These calculated values have been blurred a little, so none is exact.

The approximate r2SCAN+rVV10 with HSE06 band edges functional places the valence band lineup (film measured from the substrate) for the trigonal MgO₂H₂(0001)/trigonal TiS₂(0001) heterojunction at about -1.1 eV.
Evaluating the valence band lineup (film measured from the substrate) for the orthorhombic RuSb₂(110)/cubic TiPtSn(110) heterojunction with approximate r2SCAN+rVV10 with HSE06 band edges gives about -0.18 eV.
This section concerns F-43m CdS(100) on P63/mmc MoTe2(0001), whose valence band lineup (film measured from the substrate) in approximate r2SCAN+rVV10 with HSE06 band edges is about -0.6 eV.
Turning to the tetragonal ZrO₂(001)/HfO₂(100) (Pca2₁) heterojunction, the approximate r2SCAN+rVV10 with HSE06 band edges valence band lineup (film measured from the substrate) amounts to about -0.28 eV.
The value we adopt for the approximate r2SCAN+rVV10 with HSE06 band edges valence band lineup (film measured from the substrate) of P21/c As2S3(010) on P-6c2 BaTiSi3O9(0001) is 1.91 eV.
Using approximate r2SCAN+rVV10 with HSE06 band edges, we find that the valence band lineup (film measured from the substrate) for Ibam Ba2ZnAs2(010) on I41/amd YVO4(100) is about 3.73 eV.
The approximate r2SCAN+rVV10 with HSE06 band edges result for the valence band lineup (film measured from the substrate) of the rhombohedral NaInSe₂(011̄2)/rhombohedral Sb₂TeSe₂(0001) heterojunction is about -0.87 eV.
Going by approximate r2SCAN+rVV10 with HSE06 band edges, the valence band lineup (film measured from the substrate) for the rhombohedral NaScO₂(101̄4)/hexagonal MnTe(101̄0) heterojunction should be about -0.9 eV.
Turning to F-43m AlSb(110) on P42/mnm NiF2(110), the approximate r2SCAN+rVV10 with HSE06 band edges valence band lineup (film measured from the substrate) amounts to about 4.26 eV.
Note on the cubic CeO₂(111)/trigonal La₂O₃(0001) heterojunction: valence band lineup (film measured from the substrate) with approximate r2SCAN+rVV10 with HSE06 band edges is about 0.42 eV.
We consider R-3m GeSb2Te4(0001) on Fm-3m PrN(100) (remark: 4f levels left out), for which the approximate r2SCAN+rVV10 with HSE06 band edges valence band lineup (film measured from the substrate) is 0.10 eV.
Approximate r2SCAN+rVV10 with HSE06 band edges | the hexagonal LiNbO₂(0001)/TiO₂(110) (P4₂/mnm) heterojunction | valence band lineup (film measured from the substrate) | about 2.6 eV
